Estimates for ideal, clean interfaces

Task: estimate the ML-r2SCAN+rVV10 result for cubic PtSn$_{2}$ (110)/rhombohedral Ca$_{2}$AsI (10$\bar{1}$4) (remark: this method failed a lab check: work of separation).
Answer: work of separation W$_{sep}$ 0.7 J/m²

Q: What does ML-r2SCAN+rVV10 give for cubic ZnSe$_{2}$ (110)/monoclinic SrBi$_{2}$O$_{4}$ (100)?
A: The work of separation W$_{sep}$ is 0.3 J/m².

Q: What does ML-r2SCAN+rVV10 give for monoclinic Ni$_{3}$Sn$_{4}$ (20$\bar{1}$)/cubic Rh (111)?
A: The work of separation W$_{sep}$ is 3.5 J/m².

Task: estimate the ML-r2SCAN+rVV10 result for cubic TiRe (100)/tetragonal Zr$_{3}$Te (100).
Answer: work of separation W$_{sep}$ 4.4 J/m²

Task: estimate the ML-r2SCAN+rVV10 result for Au(001) on C-ended Ti3AlC(001) (antiperovskite structure) (remark: this method has passed no lab check, and failed one on pairs that react).
Answer: work of separation W$_{sep}$ 2.7 J/m²

Task: estimate the ML-r2SCAN+rVV10 result for Fd-3m LiGa(110) on Fm-3m NiSi2(110).
Answer: work of separation W$_{sep}$ 1.6 J/m²

Q: What does ML-r2SCAN+rVV10 give for tetragonal Mo$_{2}$N (101)/trigonal Ag$_{2}$F (01$\bar{1}$1)?
A: The work of separation W$_{sep}$ is 3.1 J/m².

Task: estimate the ML-r2SCAN+rVV10 result for Fm-3m PbSe(100) on Pa-3 ZnSe2(110).
Answer: work of separation W$_{sep}$ 0.4 J/m²

Task: estimate the ML-r2SCAN+rVV10 result for P63/mmc Ru(10-11) on Pbcn Mo2C(010).
Answer: work of separation W$_{sep}$ 5.1 J/m²

Task: estimate the ML-r2SCAN+rVV10 result for Fm-3m Ir2P(100) on I-42d AgAlS2(101) (remark: this method failed a lab check: work of separation).
Answer: work of separation W$_{sep}$ 2.3 J/m²

Task: estimate the ML-r2SCAN+rVV10 result for monoclinic Ni$_{3}$Sn$_{4}$ (001)/tetragonal InGaSb$_{2}$ (100) [zincblende (110)] (remark: this method failed a lab check: work of separation).
Answer: work of separation W$_{sep}$ 1.1 J/m²

Task: estimate the ML-r2SCAN+rVV10 result for cubic NiAl (110)/hexagonal TaSi$_{2}$ (10$\bar{1}$0).
Answer: work of separation W$_{sep}$ 3 J/m²

Task: estimate the ML-r2SCAN+rVV10 result for tetragonal TiAl$_{3}$ (001)/rhombohedral NaHF$_{2}$ (01$\bar{1}$2) (remark: this method failed a lab check: work of separation).
Answer: work of separation W$_{sep}$ 0.7 J/m²

Q: What does ML-r2SCAN+rVV10 give for I4/mmm Ca4As2O(001) on P63/mmc BN(0001)?
A: The work of separation W$_{sep}$ is 0.3 J/m².

Task: estimate the ML-r2SCAN+rVV10 result for CoAl(110) on TaN-ended Ta2N(−12−11) (ε-Fe2N structure) (remark: this method has passed no lab check, and failed one on pairs that react).
Answer: work of separation W$_{sep}$ 3.9 J/m²

Q: What does ML-r2SCAN+rVV10 give for cubic LaMg$_{3}$ (100)/tetragonal Cu$_{2}$ZnSnS$_{4}$ (100) (remark: this method failed a lab check: work of separation)?
A: The work of separation W$_{sep}$ is 2.6 J/m².

Q: What does ML-r2SCAN+rVV10 give for orthorhombic Nb$_{2}$B$_{3}$ (010)/tetragonal CaO$_{2}$ (001) (remark: this method failed a lab check: work of separation)?
A: The work of separation W$_{sep}$ is 6.5 J/m².

Q: What does ML-r2SCAN+rVV10 give for cubic ScAuSn (110)/orthorhombic RbO (011)?
A: The work of separation W$_{sep}$ is 0.6 J/m².

Q: What does ML-r2SCAN+rVV10 give for hexagonal C (0001)/cubic YPt$_{3}$ (100)?
A: The work of separation W$_{sep}$ is 0.7 J/m².

Q: What does ML-r2SCAN+rVV10 give for orthorhombic NiB (110)/tetragonal TiAlN$_{2}$ (110) [rock salt (100)]?
A: The work of separation W$_{sep}$ is 2.3 J/m².

Task: estimate the ML-r2SCAN+rVV10 result for cubic Ta (110)/orthorhombic Cu$_{3}$Sn (001).
Answer: work of separation W$_{sep}$ 3.3 J/m²

Task: estimate the ML-r2SCAN+rVV10 result for cubic TiRe (100)/orthorhombic Ca$_{2}$SnO$_{4}$ (010) (remark: this method failed a lab check: work of separation).
Answer: work of separation W$_{sep}$ 3.4 J/m²

Q: What does ML-r2SCAN+rVV10 give for cubic Na (110)/cubic NaF (100) (remark: this method failed a lab check: work of separation)?
A: The work of separation W$_{sep}$ is 0.2 J/m².

Q: What does ML-r2SCAN+rVV10 give for tetragonal TaNi$_{2}$ (001)/hexagonal Ti$_{3}$SiC$_{2}$ (10$\bar{1}$2)?
A: The work of separation W$_{sep}$ is 4.5 J/m².

Q: What does ML-r2SCAN+rVV10 give for orthorhombic CsO (010)/hexagonal WS$_{2}$ (0001)?
A: The work of separation W$_{sep}$ is 0.4 J/m².

Q: What does ML-r2SCAN+rVV10 give for cubic HfC (100)/hexagonal NbN (10$\bar{1}$2)?
A: The work of separation W$_{sep}$ is 2.8 J/m².

Q: What does ML-r2SCAN+rVV10 give for Cmcm YGe(111) on Pnnm Pd2B(010)?
A: The work of separation W$_{sep}$ is 2.4 J/m².

Q: What does ML-r2SCAN+rVV10 give for Li (110)/Sr-terminated SrSnO$_{3}$ (010) (remark: this method failed a lab check: a work of adhesion's change between two substrates)?
A: The work of separation W$_{sep}$ is 1.1 J/m².

Q: What does ML-r2SCAN+rVV10 give for cubic Ge (110)/trigonal SiO$_{2}$ (10$\bar{1}$1)?
A: The work of separation W$_{sep}$ is 1.8 J/m².

Task: estimate the ML-r2SCAN+rVV10 result for Fm-3m Ag(100) on Fddd RuGa2(111) (remark: this method failed a lab check: work of separation).
Answer: work of separation W$_{sep}$ 2.1 J/m²

Task: estimate the ML-r2SCAN+rVV10 result for Tl(0001) on MgF2(110) (rutile structure) (remark: this method failed a lab check: a work of adhesion's change between two substrates).
Answer: work of separation W$_{sep}$ 0.4 J/m²

Q: What does ML-r2SCAN+rVV10 give for cubic NbN (100)/cubic LiZn (111)?
A: The work of separation W$_{sep}$ is 1.5 J/m².